Every entry in this file is a machine-learned estimate of what the listed functional would return, not a calculated or measured result. Some random noise has been added.

System: Sn(100)/rock salt-type KCl(001) with 0.67 ML of C between film and substrate (remark: not checked against measurements); functional: estimated r2SCAN; relaxed adhesion energy (work per area to split the interface, minimized over which surface keeps the impurity): 0.01 J/m².
What does estimated r2SCAN+rVV10 give for the work of separation of the Au(111)/rock salt-type KCl(001) interface after the addition of 2.6 atoms of Ti per square nanometre (remark: this method failed a lab check: a work of adhesion's change between two substrates)? 0.7 J/m2.
Estimated r2SCAN+rVV10 relaxed work of separation (cost per unit area of detaching the film, with the impurity on the more favourable face) for Cu(111) on N-ended tungsten carbide-type TaN(10-12) with 13.6 atoms/nm² of Cr where the two meet (remark: this method has passed no lab check, and failed one on pairs that react): 3.8 J/m².
The relaxed work of separation (cost per unit area of detaching the film, with the impurity on the more favourable face) obtained with estimated r2SCAN+rVV10 for TaB(101) (CrB structure) covered first with 6.4 atoms/nm² of Mn and then with Au(001) (remark: this method has passed no lab check, and failed one on pairs that react) is about 3.5 J/m2.
Evaluating the film-substrate work of separation (including relaxation, with the impurity remaining on the surface where it is more stable) for Ag(111) deposited over 5.7 atoms of N per square nanometre on orthorhombic perovskite-type LaScO3(001) (remark: not checked against measurements) with estimated r2SCAN gives 0.6 J/m².
For reference, the estimated r2SCAN relaxed work of separation (cost per unit area of detaching the film, with the impurity on the more favourable face) for TiAl(101) in contact with X1 oxyorthosilicate-type La2SiO5(-101) across an interface containing 1.4e15 atoms/cm² of C (remark: not checked against measurements) is 1.0 J/m².
Here the relaxed adhesion energy (work per area to split the interface, minimized over which surface keeps the impurity) for the interface between Au(111) and Ti-ended 211 MAX-type Ti2SC(0001) containing 9.7 atoms of Cl per square nanometre (remark: this method has passed no lab check, and failed one on pairs that react) is given by estimated r2SCAN+rVV10 as 0.5 J/m².
Estimated r2SCAN relaxed work of adhesion for an overlayer of Pb(001) on TaN-ended TaN(11-21) (ε-TaN structure) with Cl at 1.00 monolayer coverage at the buried interface (remark: not checked against measurements): 0.13 J/m².
For the Pd(111)/wurtzite-type ZnO(10-10) interface with 7.0e14 atoms/cm² of S (remark: not checked against measurements), the work of separation after relaxation expected from estimated r2SCAN is 0.25 J/m2.
